monoclinic AsGaCr2Se6 (P2_1/m, #11) was studied in ML-DFT (r2SCAN) (remark: without LO-TO splitting), where its ω_max(Γ) equals 316 cm-1. orthorhombic CaZn2O3 (Immm, #71) was studied in ML-PBE0 (remark: without LO-TO splitting), where its ω_max(Γ) equals 547 cm-1. monoclinic Ti2AlCd2SbSO13 (P2_1/c, #14) was studied in ML-DFT (r2SCAN) (remark: without LO-TO splitting), where its ω_max(Γ) equals 994 cm-1. Within ML-DFT (r2SCAN), NaAlO2 (R-3m) (remark: without LO-TO splitting) is found to have an ω_max(Γ) of 693 cm-1. Within ML-hybrid DFT (HSE06), monoclinic Mg2MnNi2P2O11 (C2/c, #15) (remark: without LO-TO splitting) is found to have an ω_max(Γ) of 1089 cm-1. Within ML-r2SCAN+U, Cr9Co2Bi8WO30 (Cm) (remark: without LO-TO splitting) is found to have an ω_max(Γ) of 756 cm-1. Within ML-r2SCAN+U, triclinic Ca2ZnCu5F18 (P-1, #2) (remark: without LO-TO splitting) is found to have an ω_max(Γ) of 553 cm-1. orthorhombic copper tetraborate (Cmcm, #63) was studied in ML-DFT (r2SCAN) (remark: without LO-TO splitting), where its ω_max(Γ) equals 1215 cm-1. Within ML-r2SCAN+rVV10, orthorhombic Ca(SeH)I (Pnma, #62) (remark: without LO-TO splitting) is found to have an ω_max(Γ) of 2218 cm-1. triclinic YZn2TaO6 (P-1, #2) was studied in ML-DFT (r2SCAN) (remark: without LO-TO splitting), where its ω_max(Γ) equals 805 cm-1. NiSc2O5 (C2/m) was studied in ML-DFT (r2SCAN) (remark: without LO-TO splitting), where its ω_max(Γ) equals 776 cm-1. Within ML-r2SCAN+rVV10, Pb6ZrTe8 (Fm-3m) (remark: without LO-TO splitting) is found to have an ω_max(Γ) of 146 cm-1.